Estimated by a model fitted to DFT

surrogate r2SCAN+rVV10 gives a Ti2N(210)/Ir3Si4(100) junction an ideal work of separation of 3.96 J m-2. surrogate r2SCAN+rVV10 gives a Bi(0001)/Sr3GaN3(0001) junction (remark: this method failed a lab check: work of separation) an ideal work of separation of 0.59 J m-2. surrogate r2SCAN+rVV10 predicts that a CoGe(001)/Ti2InN(0001) junction has an ideal work of separation of 4.42 J m-2. surrogate r2SCAN+rVV10 predicts that a NiMnSb(110)/Li3PO4(101) junction (remark: this method failed a lab check: work of separation) has an ideal work of separation of 0.8 J m-2. surrogate r2SCAN+rVV10 gives Imm2 Cu2SnTe3(121) on Cmcm ZrSi(001) an ideal work of separation of 1.64 J m-2. surrogate r2SCAN+rVV10 gives P63/mmc Ti3Al(0001) on Fm-3m NdSe(100) an ideal work of separation of 2.04 J m-2. surrogate r2SCAN+rVV10 predicts that a ScSi(111)/V2GaC(0001) junction has an ideal work of separation of 3.73 J m-2. surrogate r2SCAN+rVV10 predicts that a Gd2BiO2(001)/ZnGa2Te4(100) junction (remark: this method failed a lab check: work of separation) has an ideal work of separation of 1.57 J m-2. surrogate r2SCAN+rVV10 predicts that P42/mnm Ti2N(210) on Pm-3m PrHg(110) has an ideal work of separation of 2.28 J m-2. surrogate r2SCAN+rVV10 gives Pm-3m Ti3AlC(110) on Pm-3m LaZn(110) an ideal work of separation of 2.78 J m-2. surrogate r2SCAN+rVV10 predicts that a PtIn2(110)/NdPt2(110) junction has an ideal work of separation of 2.43 J m-2. surrogate r2SCAN+rVV10 predicts that a MnIr(110)/SrBr2(001) junction (remark: this method failed a lab check: work of separation) has an ideal work of separation of 0.83 J m-2.